Formula  Space group  Functional  Result
hexagonal Ca2MgO18Si3Te3  P6322  ML-r2SCAN  electronic permittivity 3.14
orthorhombic Bi2O5Si  Cmc21  ML-HSE06  electronic permittivity 4.40
monoclinic MgO10P2V2  P21/c  ML-HSE06  electronic permittivity 3.27
tetragonal FS2SrTl  P4/nmm  ML-HSE06  electronic permittivity 6.30
triclinic CaO4V2  P-1  ML-HSE06, on the structure from r2SCAN+U  electronic permittivity 4.32
monoclinic B2Ga2O7Sr  Cm  ML-HSE06  electronic permittivity 2.58
hexagonal O9Ra4Ta2  P63/m  ML-r2SCAN  electronic permittivity by r2SCAN 3.71
SrBi2Al2O7  I4/mmm  ML-r2SCAN and HSE06  electronic permittivity 4.84
hexagonal Dy3GaNiSe7  P63  ML-r2SCAN  electronic permittivity by r2SCAN 8.2
triclinic Ag4F7Na  P1  ML-HSE06  electronic permittivity 3.86
monoclinic LaS6Sb3  P21/m  ML-HSE06  electronic permittivity 8.5
hexagonal F12PtRuZn2  P63/mmc  ML-HSE06  electronic permittivity 2.61